Estimates for ideal, clean interfaces

## Cmcm CaAg(010) on Fm-3m Co(110)
surrogate r2SCAN+rVV10 results
separation work: 2.2 J/m2

## V2AlC (0001)/WC (11-20) stack
surrogate r2SCAN+rVV10 results
separation work: 6.1 J/m2

## LuIr2 (110)/Pd4Se (100) stack
surrogate r2SCAN+rVV10 results
separation work: 3.9 J/m2

## HfSi (210)/TiAl3 (112) stack
surrogate r2SCAN+rVV10 results
separation work: 3 J/m2

## Ga (010)/Al-terminated V2AlC (0001)
surrogate r2SCAN+rVV10 results
remark: this method has passed no lab check, and failed one on pairs that react
ideal work of separation (W_sep): 2.1 J/m2

## Pt (110)/Na2S (110) stack
surrogate r2SCAN+rVV10 results
remark: this method failed a lab check: work of separation
separation work: 1.6 J/m2

## MoP2 (111)/Al (111) stack
surrogate r2SCAN+rVV10 results
separation work: 2.1 J/m2

## NdGa2 (0001)/ZrIr3 (111) stack
surrogate r2SCAN+rVV10 results
separation work: 3.8 J/m2

## K2SiF6 (111)/Ba3As2O8 (0001) stack
surrogate r2SCAN+rVV10 results
separation work: 0.7 J/m2

## Fd-3m C(110) on F-43m ZnTe(110)
surrogate r2SCAN+rVV10 results
separation work: 1.6 J/m2

## Pnma YAlO3(100) on P-6m2 InSe(0001)
surrogate r2SCAN+rVV10 results
separation work: 0.3 J/m2

## Ti (10-10)/Mg2V2O7 (001) stack
surrogate r2SCAN+rVV10 results
remark: this method failed a lab check: work of separation
separation work: 2.3 J/m2